Provenance: each value below was estimated by a machine-learned model emulating the named method, and none was calculated or measured. Some random noise has been added.

[ML-r²SCAN] The relaxed work of adhesion for ZrN(001) coated with CuZn(110), with 2.1 atoms/nm² of chlorine at the boundary (remark: not checked against measurements) is 0.42 J/m^2.
Checked the ML-r2SCAN+rVV10 film-substrate work of separation (including relaxation, with the impurity remaining on the surface where it is more stable) for the In(101)-on-TiSi(210) interface carrying 13.1 hydrogen atoms per square nanometre (remark: this method has passed no lab check, and failed one on pairs that react) and got 0.74 J/m^2.
For an overlayer of Cr(110) on ZrN(110) with fluorine at 0.62 monolayer coverage at the buried interface (remark: this method has passed no lab check, and failed one on pairs that react), the relaxed work of separation (cost per unit area of detaching the film, with the impurity on the more favourable face) expected from ML-r2SCAN+rVV10 is 0.7 J/m^2.
Going by ML-HSE, the binding energy (positive if they attract) (between neutral defects) for silicon-site hafnium adjacent to a nitrogen interstitial (Hf$_\text{Si}$–N$_\text{i}$) in zinc-blende SiGe (long-range-ordered alloy) should be 2.09 eV.
If you need the work of separation for an overlayer of TiN(001) on TiSi-terminated Ti5Si3(0001) with fluorine at an areal density of 3.5 nm^-2 at the buried interface (remark: this method has passed no lab check, and failed one on pairs that react), ML-r2SCAN+rVV10 gives 1.0 J/m^2.
We report the ML-r²SCAN separation energy per unit area (after relaxation, impurity kept on the side that minimizes the energy) for the Sn(100)/Ni2Si(210) interface with 9.7 atoms/nm² of sulfur (remark: not checked against measurements) as 0.4 J/m^2.
Going by ML-r²SCAN, the segregation energy per atom (most stable interface position minus a position inside the semiconductor) for an extra chromium atom between lattice sites placed at the TiIr3-on-Si(001) interface (remark: an idealized interface) should be -2.0 eV.
Method: ML-r²SCAN; property: minimum segregation energy (interface minus semiconductor interior, at the most favourable site); structure: a single zinc interstitial at the plane of contact between W5Si3 and Si(111) (remark: an idealized interface); value: about -2.1 eV.
Note on an overlayer of Au(111) on Nb-terminated NbB2(0001) with 8.0 atoms/nm² of fluorine at the buried interface (remark: not checked against measurements): work of separation after relaxation with ML-r²SCAN is about 0.63 J/m^2.
The ML-HSE functional places the binding energy for neutral defects (energy cost of separating the pair) for germanium on the cerium site paired with antimony on the cerium site in fluorite CeO2 at about 0.7 eV.
The ML-HSE functional places the binding energy (positive if they attract) (between neutral defects) for the Mo_{Al}-Ta_{La} complex in rhombohedral LaAlO3 at 0.26 eV.
The ML-r²SCAN work of separation (relaxed, with the impurity staying on whichever surface gives the lower energy) for Ni(111)/LaInO3(100) with carbon at an areal density of 6.4 nm^-2 between film and substrate (remark: not checked against measurements) is 1.2 J/m^2.
The short answer is that the ML-r²SCAN bulk-to-interface transfer energy (dopant energy at the best interface site minus that in the semiconductor) for a single scandium interstitial at an interface site in the AuCu (relaxed from COD 9004223)/Ge(001) stack (remark: an idealized interface) is -2.00 eV.
Checked the ML-HSE binding energy for neutral defects (energy released on pairing) for the Mn_i–Ca_Si complex in 3C-SiC and got about 2.8 eV.
According to ML-HSE, the binding energy Eb (positive if bound) for neutral pair from neutral constituents for the aluminum–sulfur complex (Al_Sn–Sᵢ) in α-tin(II) oxide (#129) equals 1.3 eV.
For Ca on B's site next to interstitial O in BN (F-43m), ML-HSE gives the binding energy (neutral pair from neutral constituents, positive = bound) as about 2.0 eV.
Note on a pair made of the aluminum interstitial and a beryllium-for-silicon substitution (Al_i–Be_Si) in 4H-silicon carbide: binding energy (positive means attraction) for neutral defects with ML-HSE is about 6.14 eV.
